1. In5As3 (indium arsenide) [I4/mcm]: ML-r²SCAN plasma frequency 3.04 eV
2. intermetallic IrPtCuGa [F-43m]: ML-r²SCAN plasma frequency 5.82 eV
3. LaH3Ti [P-43m]: ML-r²SCAN plasma frequency 1.44 eV
4. CaRh3C (calcium rhodium carbide) [Pm-3m]: ML-r²SCAN plasma frequency 3.93 eV
5. intermetallic Lu5Pt3 [P63/mcm]: ML-r²SCAN plasma frequency 2.53 eV
6. Fe4As3Se5 [R3]: ML-r²SCAN plasma frequency 1.08 eV
7. intermetallic SrCaPdAg [Amm2]: ML-r²SCAN plasma frequency 4.08 eV
8. LaPt4Al3 [R-3m]: ML-r²SCAN plasma energy in r2SCAN 4.69 eV
9. intermetallic Ba3Zn3Al8 [Immm]: ML-r²SCAN plasma frequency 3.42 eV
10. BiIn4Te3 [Pm-3m]: ML-r2SCAN+rVV10 plasma frequency 5.62 eV
11. intermetallic YMg3Fe [Pm-3m]: ML-r²SCAN plasma frequency 3.48 eV
12. intermetallic LiV2Ru [Immm]: ML-r²SCAN plasma frequency 4.39 eV
13. Mn2ScHfS6 [R3]: ML-r²SCAN plasma frequency 1.21 eV
14. BaZn4In10TeO10 [Pmmm]: ML-r²SCAN plasma energy in r2SCAN 1.87 eV
15. Ba3Ti2O6 (barium titanium oxide) [I4/mmm]: ML-r²SCAN plasma frequency 1.62 eV
16. intermetallic Ca4Pd2Pt5 [P2/m]: ML-r²SCAN plasma frequency 3.49 eV